Estimates, from a fitted model

material=CsKF3, property=ML-estimated highest Γ-point phonon frequency, value=317 cm⁻¹

material=In0.3Y1.7SeO2, property=ML-estimated highest Γ-point phonon frequency, value=539 cm⁻¹

material=Tm4Ge2S3O7, property=ML-estimated highest Γ-point phonon frequency, value=722 cm⁻¹

material=KTaO4, property=ML-estimated highest Γ-point phonon frequency, value=941 cm⁻¹